At the ML-DFT (r2SCAN) level, Ag1 Pt2 Y5 [I4/mcm] shows a maximum ρλ over the transport axes of 28.9 ×10⁻¹⁶ Ω m².

At the ML-DFT (r2SCAN) level, La1 N1 Rh1 [P42/mmc] shows a maximum ρλ over the transport axes of 100 ×10⁻¹⁶ Ω m².

At the ML-DFT (r2SCAN) level, Al1 Ca2 Cu3 Ga4 [P-4m2] shows a maximum ρλ over the transport axes of 16.8 ×10⁻¹⁶ Ω m².

According to ML-DFT (r2SCAN), Rh3 Si2 Y1 [P63/mmc] has a maximum ρλ over the transport axes of 27.8 ×10⁻¹⁶ Ω m².

At the ML-DFT (r2SCAN) level, NbRu3 [P4/mmm] shows a maximum ρλ over the transport axes of 6.7 ×10⁻¹⁶ Ω m².

According to ML-DFT (r2SCAN), Pt2Sn3 [P63/mmc] has a maximum ρλ over the transport axes of 26.3 ×10⁻¹⁶ Ω m².

At the ML-DFT (r2SCAN) level, Co6 Er8 La2 Ni9 Sb9 [R3m] shows a maximum ρλ over the transport axes of 95 ×10⁻¹⁶ Ω m².

At the ML-DFT (r2SCAN) level, Hf10Zn7Rh3Au2 [R-3m] shows a maximum ρλ over the transport axes of 41.2 ×10⁻¹⁶ Ω m².

According to ML-DFT (r2SCAN), Co1 Cr4 Lu3 Zn8 Zr1 [Cmmm] has a maximum ρλ over the transport axes of 60 ×10⁻¹⁶ Ω m².

According to ML-DFT (r2SCAN), Ce2 N1 [I41/amd] has a maximum ρλ over the transport axes of 25.0 ×10⁻¹⁶ Ω m².

According to ML-DFT (r2SCAN), Ca1 In1 O5 Te1 [C2/c] has a maximum ρλ over the transport axes of 420 ×10⁻¹⁶ Ω m².

According to ML-DFT (r2SCAN), Ba1 Fe3 Si2 [P6/mmm] has a maximum ρλ over the transport axes of 42.4 ×10⁻¹⁶ Ω m².

According to ML-DFT (r2SCAN), Ag1 Hf6 S13 Sn2 [P63/mcm] has a maximum ρλ over the transport axes of 310 ×10⁻¹⁶ Ω m².

According to ML-DFT (r2SCAN), Co1 In2 Ru1 Sr8 [Cm] has a maximum ρλ over the transport axes of 87 ×10⁻¹⁶ Ω m².

According to ML-DFT (r2SCAN), Fe1 Nb2 P4 Ru1 V2 [P4/mmm] has a maximum ρλ over the transport axes of 28.6 ×10⁻¹⁶ Ω m².

According to ML-DFT (r2SCAN), Ni3 Pd2 Sr1 [P6/mmm] has a maximum ρλ over the transport axes of 14.4 ×10⁻¹⁶ Ω m².

At the ML-DFT (r2SCAN) level, Ba3 Cu9 Si2 [Immm] shows a maximum ρλ over the transport axes of 43.2 ×10⁻¹⁶ Ω m².

According to ML-DFT (r2SCAN), Ga2 Pd1 Ru5 [Pbam] has a maximum ρλ over the transport axes of 16.7 ×10⁻¹⁶ Ω m².

According to ML-DFT (r2SCAN), Mg3 P1 Y4 [R-3m] has a maximum ρλ over the transport axes of 30.5 ×10⁻¹⁶ Ω m².

According to ML-DFT (r2SCAN), Cu1 Tb6 Zn5 [Cmmm] has a maximum ρλ over the transport axes of 17.5 ×10⁻¹⁶ Ω m².

According to ML-DFT (r2SCAN), Co1 Mn3 [R-3m] has a maximum ρλ over the transport axes of 25.3 ×10⁻¹⁶ Ω m².

At the ML-DFT (r2SCAN) level, Ba7 Sr6 [R-3m] shows a maximum ρλ over the transport axes of 107 ×10⁻¹⁶ Ω m².

According to ML-DFT (r2SCAN), Ce2Cu2Cd [C2/m] has a maximum ρλ over the transport axes of 26.9 ×10⁻¹⁶ Ω m².

According to ML-DFT (r2SCAN), Ca8 Ti3 Zn3 [C2/m] has a maximum ρλ over the transport axes of 95 ×10⁻¹⁶ Ω m².

According to ML-DFT (r2SCAN), P1 Si3 V12 [Pmmm] has a maximum ρλ over the transport axes of 12.7 ×10⁻¹⁶ Ω m².

According to ML-DFT (r2SCAN), BaAs2In [R3m] has a maximum ρλ over the transport axes of 64 ×10⁻¹⁶ Ω m².

According to ML-DFT (r2SCAN), Mg2 Pd3 Pt4 Si4 Sn1 [P-4m2] has a maximum ρλ over the transport axes of 24.6 ×10⁻¹⁶ Ω m².

According to ML-DFT (r2SCAN), C5 Mn2 Pu3 [I4/mmm] has a maximum ρλ over the transport axes of 75 ×10⁻¹⁶ Ω m².

At the ML-r2SCAN+rVV10 level, Ba2 Bi4 La3 Ru1 [P-4m2] shows a maximum ρλ over the transport axes of 196 ×10⁻¹⁶ Ω m².

According to ML-DFT (r2SCAN), Ag5 Hf3 [Cmcm] has a maximum ρλ over the transport axes of 27.8 ×10⁻¹⁶ Ω m².

According to ML-DFT (r2SCAN), Pt1 Sn1 Yb1 [P-62m] has a maximum ρλ over the transport axes of 23.4 ×10⁻¹⁶ Ω m².

According to ML-DFT (r2SCAN), Ga3 Si2 Sr3 [Cmcm] has a maximum ρλ over the transport axes of 152 ×10⁻¹⁶ Ω m².